Crystal & Space group & Case & Method & 90% quantile of the κ_L-weighted phonon frequency distribution [1/cm] \\
\hline
YbRh3(BO3)4 & R32 & at 300 K & ML-r2SCAN & 223 \\
CaCuAs4O12 & #15 & for T = 300 K & ML-r2SCAN & 216 \\
Sr3NiO4 & #148 & for T = 300 K & ML-r2SCAN+U & 144 \\
MnCr2Ni4Sn3O17 & #1 & for T = 300 K & ML-r2SCAN+U & 161 \\
K3B6O10Br & #160 & for T = 300 K & ML-r2SCAN & 468 \\
stannite Cu2CoGeSe4 & - & for T = 300 K & ML-r2SCAN & 80 \\
La2O3 & P21/c & at 300 K & ML-r2SCAN & 179 \\
CsSmTe2 & R-3m & at 300 K & ML-r2SCAN+rVV10 & 83 \\
Y2ZrNi4Bi2Sb2 & #121 & for T = 300 K & ML-r2SCAN & 104 \\
La4Co2Bi6S3O20 & P3 & at 300 K & ML-r2SCAN+rVV10 & 215 \\
MgW(BO3)2 & #5 & for T = 300 K & ML-r2SCAN & 195 \\
CaLu2O4 & #227 & for T = 300 K & ML-r2SCAN & 113 \\
LiB(PO4)F & #2 & for T = 300 K & ML-r2SCAN & 338 \\
MnCuSbO6 & #10 & for T = 300 K & ML-r2SCAN+U & 220 \\
Cs2HfO3 & #225 & for T = 300 K & ML-r2SCAN & 336 \\
double perovskite Ba2DySbO6 & - & for T = 300 K & ML-r2SCAN & 246 \\
B2O3 & #56 & for T = 300 K & ML-r2SCAN & 379 \\
SrYAgO3 & #11 & for T = 300 K & ML-r2SCAN & 185 \\
CaP2RhO6 & R3 & at 300 K & ML-r2SCAN & 160 \\
BaBi2Se4 & #63 & for T = 300 K & ML-r2SCAN+rVV10 & 113 \\
La3Pu6Sc2P2O25 & #139 & for T = 300 K & ML-r2SCAN+U & 169 \\
NaLa2OsO6 & #14 & for T = 300 K & ML-r2SCAN & 116 \\
Bi2CoScO6 & #14 & for T = 300 K & ML-r2SCAN+U & 235 \\
BaMgCu2MoAsO12 & #15 & for T = 300 K & ML-r2SCAN+U & 208 \\